Predictions of a model fitted to DFT for materials that may not exist (not first-principles results):

Within ML-r2SCAN+rVV10, C12H12Cl4CuN2 (P-1) is found to have a mh* of 12.7 m0. Cu2SO3 (P2_1/c) was studied in ML-r²SCAN, where its mh* equals 3.7 m0.